# Surrogate-model predictions for real and hypothetical materials (not calculations)

We ran ML-r²SCAN+U on orthorhombic MgZnZrO$_{4}$ [No. 74] and found that its formation energy is -2.93 eV/atom.
When the Ga$_{0.25}$In$_{0.75}$As/In$_{0.25}$Al$_{0.6875}$Ga$_{0.0625}$As heterojunction on a (001) InP substrate is calculated with ML-HSE06 + spin-orbit coupling (remark: this method failed a lab check), the electron barrier from the first layer into the second is 0.91 eV.